Values estimated by a neural network for materials that may not exist (not calculations).

Q: What does ML-r2SCAN+rVV10 give for a neutral missing cesium atom (VCs) in monoclinic Cs₃BP₂ [C2/c] (Cs-rich)?
A: The defect formation energy without geometry optimisation is 2.67 eV.

Q: What does ML-r²SCAN give for a neutral Mg vacancy in Mg6Y7O16 [I-43d] (Mg-rich)?
A: The defect formation energy without geometry optimisation is 2.68 eV.

Q: What does ML-r²SCAN give for a neutral Ir vacancy in AcIr2Si2 [P21/c] (Ir-rich)?
A: The defect formation energy without geometry optimisation is 3.00 eV.

Task: estimate the ML-r²SCAN result for a neutral Sr vacancy in Sr3LaScCu3O9 [P1] (Sr-rich).
Answer: defect formation energy without geometry optimisation 8.5 eV

Q: What does ML-r²SCAN give for a neutral Au vacancy in CaPt2Au2 [P4/nmm] (Au-rich)?
A: The defect formation energy without geometry optimisation is 1.05 eV.

Q: What does ML-r²SCAN give for a neutral B vacancy in PdCo10B3 [Fm-3m] (B-rich)?
A: The defect formation energy without geometry optimisation is 1.77 eV.

Task: estimate the ML-r2SCAN+rVV10 result for a neutral missing chlorine atom (VCl) in monoclinic Al₈Cl₈CdN₆O₂ [P2₁/c] (Cl-rich).
Answer: defect formation energy without geometry optimisation 4.53 eV

Task: estimate the ML-r²SCAN result for a neutral missing palladium atom (VPd) in orthorhombic ScPdSiGa [P2₁2₁2] (Pd-rich).
Answer: defect formation energy without geometry optimisation 2.55 eV